Machine-learning estimates, not calculations

According to ML-estimated r²SCAN+rVV10, BeO2H2 (001)/YOF (0001) has a work of interfacial separation of 0.6 J m-2. According to ML-estimated r²SCAN+rVV10, MgAu (100)/TbTe (100) has a work of interfacial separation of 1.3 J m-2. According to ML-estimated r²SCAN+rVV10, P63/mmc Ti(10-11) on C2/m Lu2Si2O7(110) (remark: this method failed a lab check: work of separation) has a work of interfacial separation of 1.9 J m-2. At the ML-estimated r²SCAN+rVV10 level, W(110) on BaO(110) (rock salt structure) (remark: this method failed a lab check: a work of adhesion's change between two substrates) shows a work of separation (WoS) of 1.6 J m-2. At the ML-estimated r²SCAN+rVV10 level, RuB2 (001)/DyH2 (111) shows a work of interfacial separation of 2.7 J m-2. At the ML-estimated r²SCAN+rVV10 level, WC (11-20)/ZrSe2 (0001) (remark: this method failed a lab check: work of separation) shows a work of interfacial separation of 1.1 J m-2. At the ML-estimated r²SCAN+rVV10 level, NiAl (110)/MgGeP2 (101) (remark: this method failed a lab check: work of separation) shows a work of interfacial separation of 1.4 J m-2. At the ML-estimated r²SCAN+rVV10 level, Mg (0001) bonded to Y-ended YB2 (0001) (aluminium diboride structure) (remark: this method has passed no lab check, and failed one on pairs that react) shows a work of separation (WoS) of 1.6 J m-2. At the ML-estimated r²SCAN+rVV10 level, ZnAl2O4 (111)/GeSb2Te4 (0001) shows a work of interfacial separation of 1 J m-2. According to ML-estimated r²SCAN+rVV10, P-3m1 Ag2F(10-10) on I4/m Ga2Te5(121) (remark: this method failed a lab check: work of separation) has a work of interfacial separation of 1 J m-2. At the ML-estimated r²SCAN+rVV10 level, R-3m PtCoO2(0001) on Pm-3m HfRu(111) shows a work of interfacial separation of 5.6 J m-2. According to ML-estimated r²SCAN+rVV10, Hf3AlN (001)/Nb5Ge3 (101) has a work of interfacial separation of 4 J m-2. At the ML-estimated r²SCAN+rVV10 level, C2/c BiO2(11-1) on Fmmm Cs2P3(001) shows a work of interfacial separation of 0.9 J m-2. According to ML-estimated r²SCAN+rVV10, P6/mmm SrAg5(0001) on Pm-3m TiTc(100) has a work of interfacial separation of 2.4 J m-2. At the ML-estimated r²SCAN+rVV10 level, AlB2 (10-11)/V8N (100) shows a work of interfacial separation of 5.5 J m-2. According to ML-estimated r²SCAN+rVV10, I4/mcm Zr2Si(101) on Immm Sr2PdO3(001) (remark: this method failed a lab check: work of separation) has a work of interfacial separation of 1.7 J m-2. At the ML-estimated r²SCAN+rVV10 level, NbSi2 (10-11)/MnTe (10-10) (remark: this method failed a lab check: work of separation) shows a work of interfacial separation of 1.3 J m-2. According to ML-estimated r²SCAN+rVV10, Ti3SiC2 (0001)/K (100) has a work of interfacial separation of 1.4 J m-2. According to ML-estimated r²SCAN+rVV10, I4/mcm Ta2Si(211) on Pmmn CuTe(001) has a work of interfacial separation of 1.5 J m-2. According to ML-estimated r²SCAN+rVV10, Ag (111)/InI (010) (remark: this method failed a lab check: work of separation) has a work of interfacial separation of 0.7 J m-2. According to ML-estimated r²SCAN+rVV10, LaMg3 (110)/LaCrO3 (001) (remark: this method failed a lab check: work of separation) has a work of interfacial separation of 2.1 J m-2. According to ML-estimated r²SCAN+rVV10, Be (0001) bonded to TiO2 (110) (brookite structure) (remark: this method failed a lab check: a work of adhesion's change between two substrates) has a work of separation (WoS) of 0.9 J m-2. According to ML-estimated r²SCAN+rVV10, CdSnP2 (100)/cubic CdS (100) has a work of interfacial separation of 1.8 J m-2. According to ML-estimated r²SCAN+rVV10, IrSi (011)/NbTe2 (10-1) has a work of interfacial separation of 0.9 J m-2.